Surrogate-model predictions

With ML-predicted HSE06, we obtain for In_Si–Ag_Si in diamond cubic Si [Fd-3m, No. 227] (remark: shallow levels aren't counted) an Ec − ε(0/+1) of 0.97 eV.